Estimates, from a fitted model

# ML-estimated energy of formation [eV/atom]; ML-estimated Debye temperature [K]; ML-estimated bulk modulus K [GPa]; ML-estimated point of fusion [kelvin]
MgTiNi2 = -0.26, 375, 125, 1450
N2Pt3 = 0.31, 285, 256, 1501
Gd2MgO4 = -3.56, 441, 134, 2325
SeSnZr = -1.10, 335, 103, 1716
Mo3.47Ir0.53 = -0.04, 418, 286, 2329
Br5Cs3Pd = -1.54, 109, 11.4, 758
CCl2Pr2 = -1.73, 234, 41.8, 1411
I2Zr3 = -0.81, 205, 38.8, 1667
YGaCo2 = -0.43, 333, 110, 1458
Dy3Ti4Bi11 = -0.55, 161, 66, 1214
CrSe3 = -0.49, 228, 39.7, 997
Cl3In = -1.40, 166, 13.4, 681
Rb3In13 = -0.19, 164, 28.4, 655
In0.5Pd1.5 = -0.48, 270, 157, 1570
Rb2Mo2Se7 = -0.71, 139, 15.3, 869
Co2F11K7 = -2.80, 326, 38.3, 996